Surrogate-model predictions

[ML-estimated HSE06] h-BN [P63/mmc], Ag on B's site next to B on N's site (remark: shallow levels aren't counted): +2/+1 level, VBM-referenced = 0.97 eV
[surrogate HSE06] diamond, substitutional N on the C site next to a single Cl atom replacing C (remark: shallow levels aren't counted): location of ε(-1/-2) above the valence band edge = 5.07 eV
[ML-estimated HSE06] bulk 2H-MoS2, nearest-neighbor pair of magnesium at a molybdenum site and a C_S substitution: complex binding energy with E_F at the valence band's top = 1.37 eV
[ML-predicted HSE06] β-Si3N4, Ge on Si's site next to Zn on Si's site: binding energy for all-neutral constituents = 0.08 eV
[surrogate HSE06] zinc-blende GaP, nearest-neighbor pair of N replacing a P atom and Br replacing a P atom: charge-conserving binding energy for Br_P(+2) + N_P(0) → Br_P–N_P(+2) = 0.12 eV
[ML-predicted HSE06] beta-Ga2O3 [C2/m], Si_Ga-Cu_i pair (remark: shallow levels aren't counted): thermodynamic charge transition level (+2/0) from the valence band = 3.7 eV
[ML-predicted HSE06] α-quartz SiO2, K_i interstitial paired with an O interstitial (remark: shallow levels aren't counted): position of the +2/+1 level above the VBM = 0 eV
[ML-estimated HSE06] monoclinic HfO2 [P21/c], lutetium on the hafnium site next to an extra, interstitial cobalt atom (remark: shallow levels aren't counted): transition level above valence band (-1/-2) = 5.31 eV
[ML-estimated HSE06] rhombohedral LaAlO3 [R-3c], La vacancy beside a vacant La site: energy gain upon v_La(-2) + v_La(-1) → v_La–v_La(-3) = 0.74 eV
[estimated HSE06] orthorhombic Si2N2O, mobile interstitial C [0]: hopping barrier for long-range diffusion = 1.99 eV
[ML-estimated HSE06] diamond cubic Si, Li_i interstitial next to a Si atom at an interstitial site (remark: shallow levels aren't counted): distance of the 0/-1 level below the conduction band = 0.26 eV
[ML-estimated HSE06] HfZrO4 [Pc], Sr_Hf substitution beside Be in place of one Zr atom, an ordered alloy: defect-pair binding energy for Be_Zr(0) + Sr_Hf(-2) → Be_Zr–Sr_Hf(-2) = 1.63 eV
[estimated r2SCAN] YOF, diffusing Si interstitials in the +4 charge state, rhombohedral: diffusion barrier = 2.2 eV
[estimated HSE06] 2H-WS2, nearest-neighbor pair of a F atom at an interstitial site and an As_S substitution (remark: shallow levels aren't counted): position of the 0/-1 level above the VBM = 0.18 eV
[ML-HSE06] wurtzite GaN [P63mc], Al on Ga's site next to interstitial Cr: complex binding energy for total charge 0 = 0.07 eV
[ML-estimated HSE06] m-ZrO2, Cd substituting for Zr next to the In-on-Zr substitution (remark: shallow levels aren't counted): thermodynamic -1/-3 level above the valence band = 1.55 eV
[surrogate HSE06] α-Al2O3 [R-3c], nearest-neighbor pair of an extra, interstitial aluminum atom and germanium on the aluminum site (remark: shallow levels aren't counted): transition level above valence band (+4/+2) = 3.27 eV
[surrogate HSE06] cuprite (Cu2O), complex of hafnium replacing a copper atom and a tantalum atom occupying a copper site: binding energy in the neutral charge state = 0.37 eV
[ML-predicted HSE06] hafnon (HfSiO4), nearest-neighbor pair of Ta substituting for Hf and substitutional Na on the Si sublattice: binding energy (positive if they attract) (Na_Si(-2) + Ta_Hf(+1) → Na_Si–Ta_Hf(-1)) = 1.32 eV
[ML-estimated HSE06] sphalerite-type CdTe, F at a site normally held by Te with H at an interstitial site as its nearest neighbour: binding energy of the +2 complex = 0.44 eV
[estimated HSE06] fluorite CaF2, Sn_Ca substitution paired with Sn in place of one Ca atom (remark: shallow levels aren't counted): transition level above valence band (+2/0) = 5.29 eV
[ML-predicted HSE06] rutile GeO2 [P42/mnm], Ga on Ge's site next to Mo on Ge's site: binding energy (positive if they attract) (Fermi level at mid-gap) = 0.98 eV
[estimated HSE06] diamond-cubic Ge, B occupying one Ge site paired with interstitial N at nearest-neighbour distance: pair binding energy (B_Ge(-1) + N_i(+1) → B_Ge–N_i(0)) = 1.07 eV
[ML-predicted r2SCAN] SnO [P4/nmm], Mn_int carrying total charge +2, tetragonal: diffusion barrier = 0.53 eV
[ML-HSE06] rutile TiO2, nitrogen interstitial beside carbon substituting for oxygen: binding energy (positive if they attract) (between neutral defects) = 2.07 eV
[ML-estimated HSE06] bixbyite Sc2O3, nearest-neighbour configuration of Ca substituting for Sc and substitutional W on the Sc site: binding energy (positive if they attract) (Ca_Sc(-1) + W_Sc(+2) → Ca_Sc–W_Sc(+1)) = 0.67 eV
[ML-predicted HSE06] zinc-blende ZnS, As_Zn-Zr_Zn complex (remark: shallow levels aren't counted): ε(+3/+1) above the valence band maximum = 1.24 eV
[surrogate HSE06] In0.5Ga0.5As, with In and Ga in alternate (001) planes (the real alloy is mostly random), Ru_int with charge +1: diffusion barrier = 0.61 eV
[ML-predicted HSE06] rutile SnO2, nearest-neighbour pair of an interstitial Cr atom and Ti at a site normally held by Sn: reaction energy gain for Ti_Sn(0) + Cr_i(+1) → Ti_Sn–Cr_i(+1) = 0.45 eV
[surrogate HSE06] 4H-SiC [P63mc], nearest-neighbour configuration of the O interstitial and a single N atom replacing Si: binding energy (Fermi level at the valence band's top) = 1.03 eV
[ML-predicted r2SCAN] SiGe, ordered as zinc blende (the real alloy is random), mobile interstitial Ta [+2]: energy barrier for diffusion (excluding formation) = 2.12 eV
[surrogate HSE06] zinc-blende InP [F-43m], substitutional C on the P site paired with Ca occupying one In site at nearest-neighbour distance: fixed-charge binding energy for C_P(-1) + Ca_In(-1) + 3 h⁺ → C_P–Ca_In(+1) = 0.17 eV